1. a-Si–Sr–O–N (30.7 at.% Si, 6.7 at.% Sr, 51.3 at.% O and 11.3 at.% N): an ML model of a learned potential density 2.84 g/cm³
2. a-Ti21.7Al13.9O64.3: an ML model of a learned potential density 3.93 g/cm³
3. amorphous Si48Y43Mg9 oxide: an ML model of a learned potential density 3.73 g/cm³
4. amorphous La52Si34Sc9Al5 oxide: an ML model of a learned potential density 4.83 g/cm³
5. amorphous Si80Y20 oxynitride with 30% N: an ML model of a learned potential density 3.13 g/cm³
6. amorphous In80Nb10Al10 oxide: an ML model of a learned potential density 4.91 g/cm³
7. amorphous S77Sr23 oxynitride with 28% N: an ML model of a learned potential density 3.47 g/cm³
8. amorphous Sb63Mg27Ti10 oxynitride with 14% N: an ML model of a learned potential density 4.70 g/cm³